At the ML-r2SCAN+U level, Ni3AgSr2F12 (space group #12) shows an E_form of -2.74 eV atom⁻¹.